Predictions of a model fitted to DFT

Crystal, Space group, Functional, Remark, Result
amorphous Sb18Ge9S73, -, ML-r²SCAN+D3, a learned potential made the glass, formation energy -0.12 eV/atom
Pnma SrHfO₃ (010) on C2/m Al₂O₃ (100), -, ML-r²SCAN+rVV10 with HSE06 band edges, -, valence offset (film less substrate) -0.03 eV
melt-quenched amorphous Ge₂₅Sb₁₅Se₆₀, -, ML-r²SCAN+D3, a learned potential made the glass, formation energy -0.18 eV/atom
SrCr₃O(PO₄)₃, "P2₁/m, no. 11", ML-r²SCAN+U, -, electron effective mass 4.1 electron masses
a-Mo₅₅B₃₈Ca₇, -, ML-r²SCAN, a learned potential made the glass; the modulus is about 15% above a fully relaxed glass's, Young's modulus 199 GPa
Ti3InC2, P63/mmc, ML-r²SCAN+rVV10, -, estimated band gap 0.00 eV
amorphous In75Ge20Zn5 oxide, -, ML-r²SCAN+rVV10, a learned potential made the glass, density 6.38 g/cm³
monolayer GaSe/Ag (110), -, ML-r²SCAN+rVV10, -, unrelaxed work of separation 0.53 J/m²